Values estimated by a neural network for known or invented materials (not first-principles results):

compound  symmetry  functional  highest shear-mode piezoelectric charge coefficient [pC/N]
V3O7F  Cm, #8  ML-r²SCAN  32.0